Within ML-r2SCAN, Ru in dilute solid solution in Mn (I-43m, cubic) is found to have an impurity solution energy relative to its pure element of -0.7 eV.
Within ML-r2SCAN+rVV10, silicon magnesium oxynitride glass (Mg/(Si+Mg) = 0.16, N/(N+O) = 0.66) (remark: a learned potential made the glass) is found to have an E-modulus of 186 GPa.
Within ML-r2SCAN, CaPdAl (Imma, orthorhombic) is found to have a plasma energy ħω_p of 4.9 eV.
Within ML-r2SCAN, the (111) surface plane of Zn₁₄InGa₃O₂₀ (P2/m, monoclinic) (from the bulk band edges) is found to have a VBM depth below vacuum of 5.9 eV.
Within ML-r2SCAN with HSE06 band edges, Si_N in GaN (P4₂/mnm, tetragonal) (remark: further charges may be stable) is found to have a (0/-) thermodynamic transition level above the valence band edge of 2.0 eV.
Within ML-r2SCAN, the (011) surface plane of HfTi₂Ag₂Ru₄ (P-1, triclinic) is found to have a specific surface energy of 2.0 J/m2.
Within ML-r2SCAN, Cu₂Be₂GeS₅ (Cmc2₁, orthorhombic) is found to have an E_form of -0.7 eV atom⁻¹.
Within ML-r2SCAN+rVV10, the (111) surface plane of TiGa₂Al (I-4m2, tetragonal) is found to have a work function of 4.3 eV.
Within ML-r2SCAN+rVV10, Ag₂FeSiSe₄ (Pmn2₁, orthorhombic) is found to have an elastic shear modulus of 15 GPa.
Co/Si site exchange in Co₈AlSi₄ (P-6m2, hexagonal) (charge: 0) was studied in ML-r2SCAN, where its swap energy ΔE_swap for two nearby atoms equals 0.6 eV.
Within ML-r2SCAN, Ni/Zn site exchange in NiZn₇O₈ (P3m1, trigonal) (charge: 0) is found to have a swap energy ΔE_swap for two nearby atoms of 0.0 eV.
Within ML-r2SCAN+rVV10, Tl2NiMoO6 (R3) is found to have an E_form of -1.4 eV atom⁻¹.
Within ML-r2SCAN+U, Ba₆Zr₃SnMo₂O₁₈ (C2/m, monoclinic) is found to have a conduction-band effective mass of 1.5 m_0.
β-Al0.25In0.5Ga1.25O3/β-Al0.25Ga1.75O3 on β-Al0.5Ga1.5O3(−201) was studied in an ML model of a dielectric-dependent hybrid + SOC (remark: this method failed a lab check), where its band offset VBM(β-Al₀.₂₅In₀.₅Ga₁.₂₅O₃) − VBM(β-Al₀.₂₅Ga₁.₇₅O₃) equals 0.4 eV.
Within ML-r2SCAN+rVV10, Pt(111)/LaGaO₃(010) (remark: this method failed a lab check) is found to have an interface separation energy of 1.9 J/m2.
Within ML-r2SCAN+U, NiHfSi₂O₇ (C2, monoclinic) is found to have an E_form of -3.0 eV atom⁻¹.
Within ML-HSE06, V_I in HfI₃ (P2₁/m, monoclinic) (remark: further charges may be stable) is found to have a (+/0) thermodynamic transition level above the valence band edge of 0.5 eV.
Within ML-r2SCAN+rVV10, ScAg₂Te₃ (C2/m, monoclinic) is found to have a plasma energy ħω_p of 2.3 eV.
Within ML-r2SCAN+rVV10, the (101) surface of Sr6V3O2 (I4/mmm) is found to have a work function of 2.6 eV.
Sr₂YTaO₆ (P2₁/c, monoclinic) was studied in ML-r2SCAN, where its low-frequency dielectric constant equals 27.
Within ML-HSE06, N_O in LuNbO₄ (C2/c, monoclinic) (remark: further charges may be stable) is found to have a (+/0) thermodynamic transition level above the valence band edge of 1.8 eV.
Within ML-r2SCAN, Zn₃CdAt₆Br₂ (P4₂/nmc, tetragonal) (remark: without LO-TO splitting) is found to have a highest Γ-point phonon frequency of 200 cm^-1.
Pt3Sn(111) on SrHfO3(001) (orthorhombic perovskite structure) was studied in ML-r2SCAN+rVV10 (remark: this method failed a lab check), where its interface separation energy equals 1.2 J/m2.
The (10-10) surface plane of Cs₂Ga₄O₇ (P-31m, trigonal) was studied in ML-r2SCAN+rVV10, where its VBM depth below vacuum equals 4.5 eV.